ML-r2SCAN with HSE06 band edges gives the La$_{Sr}$ defect in Sr$_{3}$B$_{2}$S$_{6}$ (C2/c) (in the growth regime where the defect forms most readily) (remark: further charges may be stable) a formation energy with Fermi level in mid gap of 0.39 eV.

ML-r2SCAN meta-GGA predicts that Sr(SCAs)2 (C2/c) (remark: without LO-TO splitting) has a highest zone-center phonon of 1482 cm⁻¹.

ML-r2SCAN meta-GGA predicts that a dilute Zn solute in Nb (Im-3m) has a heat of solution from its element of -0.06 eV.

an ML model of a learned potential predicts that a-As-Ga-Se-Si (27 at.% Ga, 21 at.% Se and 20 at.% Si, balance As) has a density of 4.38 g/cm³.

ML-r2SCAN meta-GGA predicts that Sr$_{2}$IrCuN (P4/mmm) has a plasma frequency of 4.55 eV.

ML-r2SCAN+rVV10 with HSE06 band edges predicts that Mg on Li's site in Li2MgSnTe4 (I-42m) (remark: further charges may be stable) has a transition level above valence band (+1/0) of 1.66 eV.

ML-r2SCAN meta-GGA gives LaTh$_{4}$P$_{5}$ (I4/m) a formation energy of -1.77 eV per atom.

ML-r2SCAN and r2SCAN+rVV10 predicts that SnIr$_{8}$Si$_{13}$S$_{11}$ (P1) has a static dielectric constant of 18.5.

ML-r2SCAN with HSE06 band edges gives the F$_{O}$ defect in CaMg(CO$_{3}$)$_{2}$ (R$\bar{3}$) (remark: further charges may be stable) a transition level above valence band (0/-1) of 4.34 eV.

ML-r2SCAN meta-GGA gives LuRu on top of HfO$_{2}$, interfacial oxygen 4.5 nm⁻² (remark: a learned potential made the glass) a unrelaxed work of separation of 4.01 J/m².

ML-r2SCAN+rVV10 with HSE06 band edges predicts that a LiTa$_{3}$O$_{8}$(010)/As$_{2}$Se$_{3}$(010) junction has a valence offset (film less substrate) of -2.76 eV.

ML-r2SCAN+rVV10 gives amorphous silicon barium germanium oxide (Si$_{0.47}$Ba$_{0.29}$Ge$_{0.24}$O$_{1.71}$) (remark: a learned potential made the glass) a Young's modulus of 54 GPa.

ML-r2SCAN+rVV10 with HSE06 band edges gives a BaF$_{2}$(110)/Rb$_{2}$SnCl$_{6}$(111) junction a valence offset (film less substrate) of -0.78 eV.

ML-HSE06 hybrid DFT gives the Fe$_{Al}$ defect in ordered Ga$_{1.5}$Al$_{0.5}$O$_{3}$ (R$\bar{3}$) (remark: further charges may be stable) a transition level above valence band (+1/0) of 0.99 eV.

ML-r2SCAN+rVV10 with HSE06 band edges gives a PtCoO$_{2}$(11$\bar{2}$0) contact on CoF$_{2}$(110) (remark: this method failed a lab check) an electron barrier of 2.95 eV.

ML-r2SCAN+rVV10 predicts that MgTe$_{2}$O$_{5}$(010) on an AlP(110) substrate (remark: this method failed a lab check) has a work of separation of 1.11 J/m².

ML-r2SCAN+rVV10 gives Ta-terminated Ta$_{2}$N(0001) (ε-Fe2N structure) covered by Ti(0001) (remark: this method failed a lab check) a work of separation of 5.23 J/m².

ML-r2SCAN with HSE06 band edges gives the C$_{Si}$ defect in orthorhombic inverse perovskite Ca$_{3}$SiO (Pnma) (remark: further charges may be stable) a transition level above valence band (+1/0) of 0.07 eV.

an ML model of the study of adsorption in HSE06+D4 (starting from r2SCAN's structures) predicts that the (001) facet of Sc$_{8}$GaC$_{4}$ (I4/m) has an adsorption energy of H by HSE06+D4 of -1.31 eV.

ML-HSE06 hybrid DFT predicts that a-Se-Te-Ge-Sb (35 at.% Te, 10 at.% Ge and 4 at.% Sb, balance Se) (remark: a learned potential made the glass) has a predicted gap without tail states of 1.65 eV.

ML-r2SCAN meta-GGA predicts that Cu$_{2}$MnS$_{3}$ (Fm$\bar{3}$m) has a bulk modulus of 87 GPa.

ML-GGA-PBEsol gives NbNiIn (F$\bar{4}$3m) a predicted band gap of 0.25 eV.

ML-r2SCAN+rVV10 with HSE06 band edges predicts that the Tl$_{Si}$ defect in Tl$_{4}$SiCS$_{6}$ (P$\bar{1}$) (in the growth regime where the defect forms most readily) (remark: further charges may be stable) has a formation energy with Fermi level in mid gap of 0.72 eV.

ML-HSE06 + SOC gives the interface of Ge$_{0.96875}$Si$_{0.03125}$ with Al$_{0.5625}$In$_{0.4375}$As, (001) orientation, at the in-plane lattice constant of GaAs$_{0.5}$Sb$_{0.5}$ (remark: this method failed a lab check) an electron barrier from the first layer into the second of 0.41 eV.